ML estimates for known or invented materials (not first-principles results):

With ML-r²SCAN+rVV10, we obtain for Y₅PRuI₅ [R-3m] a shear modulus of 18.0 GPa.